1. Ga4AsSe3 (P63mc): ML-r2SCAN+rVV10 average electron effective mass 0.3 m_0
2. Ti3ZrCs2O9 (P63/m): ML-r2SCAN meta-GGA average electron effective mass 3 m_0
3. MoSc2MgO6 (P1): ML-r2SCAN+U average electron effective mass 9 m_0
4. NaAlSe2 (Pna21): ML-r2SCAN meta-GGA average electron effective mass 0.26 m_0
5. CaFr2Br2Cl2 (I4/mmm): ML-r2SCAN+rVV10 average electron effective mass 0.4 m_0
6. KRb5Fe4Ag2Cl20 (Pmc21): ML-r2SCAN+U+rVV10 average electron effective mass 15 m_0
7. C12H14N2O2S4 (P21/c): ML-r2SCAN+rVV10 average electron effective mass 4 m_0
8. PbMgBaS4 (P4/m): ML-r2SCAN meta-GGA average electron effective mass 0.5 m_0
9. BaZn3Pd4F16 (P1): ML-r2SCAN meta-GGA average electron effective mass 9 m_0
10. Ag6Ti2Mg2BaSe10 (C2/c): ML-r2SCAN+rVV10 average electron effective mass 2.3 m_0
11. CsLi4ScTlBiCl12 (R3): ML-r2SCAN+rVV10 average electron effective mass 6 m_0
12. C9H7Cl2NO (P-1): ML-r2SCAN+rVV10 average electron effective mass 6 m_0
13. Ca3As4O13 (C2/c): ML-r2SCAN meta-GGA average electron effective mass 0.5 m_0
14. Sr2KCl5 (P21/c): ML-r2SCAN+rVV10 average electron effective mass 0.5 m_0
15. Ca3Pd2Si4O14 (C2/c): ML-r2SCAN+U average electron effective mass 6 m_0
16. C17H14FIN2S (P-1): ML-r2SCAN+rVV10 average electron effective mass 7 m_0
17. PuK3O4 (Cmmm): ML-r2SCAN meta-GGA average electron effective mass 18 m_0
18. LuPuIrRuO6 (Cmm2): ML-r2SCAN+U average electron effective mass 14 m_0
19. V2Mg8Ca3Ge3Se16 (Cc): ML-r2SCAN meta-GGA average electron effective mass 2.6 m_0
20. Eu4OCl6 (P63mc): ML-r2SCAN+rVV10 average electron effective mass 0.5 m_0
21. WTiCoO6 (P-31c): ML-r2SCAN+U average electron effective mass 4 m_0
22. CoCaLiF6 (C2/c): ML-r2SCAN+U average electron effective mass 48 m_0
23. CoCr2Ge3As2Se9S (P-1): ML-r2SCAN+rVV10 average electron effective mass 1.6 m_0
24. NbTaBaNaO5N (P4mm): ML-r2SCAN+rVV10 average electron effective mass 0.4 m_0